Estimates for ideal, clean interfaces

* face-centered cubic Au(111) deposited on B2 NdZn(111): ML-estimated r²SCAN+rVV10 work of separation 3 J/m²
* body-centered cubic Nb(110) deposited on orthorhombic GeSe(001): ML-estimated r²SCAN+rVV10 (remark: this method failed a lab check: work of separation) work of separation 2.8 J/m²
* cubic Ir(111) deposited on half-Heusler YPtSb(110): ML-estimated r²SCAN+rVV10 (remark: this method failed a lab check: work of separation) work of separation 3.2 J/m²
* cubic Fe(110) deposited on hexagonal YSi2(10-10): ML-estimated r²SCAN+rVV10 work of separation 3.4 J/m²